Surrogate-model predictions

crystal  space group  system  method  migration barrier [eV]
zinc-blende ZnSe  F4̄3m  Hf hopping between interstitial positions, triply positive  estimated DFT (r2SCAN)  1.44
zinc-blende indium(III) phosphide  F4̄3m  Pt hopping between interstitial positions, singly positive  ML-predicted DFT (r2SCAN)  0.64
LiTaO3  R3c  vanadium migration by the interstitial mechanism, rhombohedral, charge +5  ML-DFT (r2SCAN)  3.06
orthorhombic yttrium trifluoride  Pnma  Fe hopping between interstitial positions, doubly positive  estimated DFT (r2SCAN)  1.5
4H-silicon carbide  P6₃mc  Ru hopping between interstitial positions, net charge +4  surrogate DFT (r2SCAN)  2.86
HfSiO4  I41/amd  Se migration by the vacancy mechanism, zircon-type, on O's site, paired with a vacancy of O, charge +2  ML-hybrid DFT (HSE06)  3.01
zinc-blende cadmium telluride  F4̄3m  P hopping between interstitial positions, singly negative  ML-DFT (r2SCAN)  0.68
tetragonal zirconium dioxide  P4₂/nmc  Ti hopping between interstitial positions, doubly positive  ML-hybrid DFT (HSE06)  2.02
SrTiO3  I4/mcm  F migration by the interstitial mechanism, tetragonal, charge +1  ML-hybrid DFT (HSE06)  2.12
rhombohedral yttrium oxyfluoride  R3̄m  Ti hopping between interstitial positions, net charge +4  ML-DFT (r2SCAN)  2.19
Si2N2O  Cmc21  Mn migration by the interstitial mechanism, orthorhombic, charge +1  surrogate DFT (r2SCAN)  0.36
diamond-cubic silicon  Fd3̄m  B hopping between interstitial positions, net charge 0  surrogate hybrid DFT (HSE06)  0.77
fcc gold  Fm3̄m  migration of the F_Au–V_Au pair  estimated DFT (r2SCAN)  0.22
rutile germania  P4₂/mnm  Mo hopping between interstitial positions, net charge 0  surrogate DFT (r2SCAN)  1.66
bixbyite O3Sc2  -  vacancy-assisted diffusion of substitutional Na on Sc sites, q=-5  estimated hybrid DFT (HSE06)  2.32
diamond-cubic germanium  Fd3̄m  migration of the Co_Ge–V_Ge pair, doubly negative  surrogate hybrid DFT (HSE06)  0.94
zinc-blende ZnTe  F4̄3m  Cr hopping between interstitial positions, doubly positive  surrogate DFT (r2SCAN)  0.77
bixbyite indium(III) oxide  Ia3̄  Zr hopping between interstitial positions, doubly positive  ML-predicted DFT (r2SCAN)  1.79
GaP  F-43m  vanadium migration by the interstitial mechanism, zinc-blende, charge 0  ML-estimated DFT (r2SCAN)  1.06
zinc-blende gallium antimonide  F4̄3m  Pt hopping between interstitial positions, singly positive  estimated DFT (r2SCAN)  0.4
zinc-blende boron arsenide  F4̄3m  Ti hopping between interstitial positions, doubly positive  ML-DFT (r2SCAN)  2.55
tetragonal stannous oxide  P4/nmm  migration of the S_O–V_O pair, net charge 0  ML-predicted DFT (r2SCAN)  2.11
InGaAs2  P-4m2  Zn migration by the interstitial mechanism, ordered zinc-blende, charge 0  estimated DFT (r2SCAN)  0.6
zinc-blende gallium(III) arsenide  F4̄3m  Pd hopping between interstitial positions, singly positive  estimated DFT (r2SCAN)  0.29